Estimates, from a fitted model

# ML-estimated energy gap [eV]; ML-estimated formation enthalpy [eV/atom]; ML-estimated Debye temperature Θ_D [K]
NaSn2Cu3S6 | 1.37, -0.57, 273
Lu2ZrS5 | 1.53, -2.1, 303
Ba2YAlTe5 | 1.46, -1.5, 179
KCu2.25Ag0.75S2 | 1.28, -0.58, 235
Sr3Zn2O5 (space group P21/c) | 4.03, -2.6, 397
SiPPbBrO4 | 4.19, -2.1, 271
AlBi2Se4Br | 1.14, -0.63, 174
Zn0.59Mg0.41WO4 | 3.97, -2.3, 398
Ba3Ce6Hf4Cu3Se14 | 0.69, -1.7, 216
Tl4Hg2.82Mg0.18Sb2As8S20 | 1.86, -0.26, 164
Nb6TiTa3O25 | 3.43, -2.9, 435
Ag2Sn3Ir4S13 | 1.05, -0.50, 265
K3Nd0.99Sm0.01P2O8 | 7.23, -2.9, 396
La0.094Fe0.846O | 1.10, -1.7, 448
K2Yb5B3O13 | 4.07, -3.3, 397
PrLuSe2.55S0.45 | 1.65, -2.2, 230
CaTi0.92Zr0.08O3 | 3.34, -3.5, 628
KNi2Se4 (space group P2_1/m) | 0.59, -0.54, 196
RbNaSe3Br | 2.11, -1.0, 150
NaBi(SO4)2 | 4.00, -1.6, 334
Al2P2O7 | 7.47, -2.9, 540
InP0.5Sb0.5 | 0.58, -0.23, 239
Na6CoS3.97O0.03 | 2.07, -1.2, 306
AgMg2InSe4 (space group F-43m) | 2.06, -0.9, 209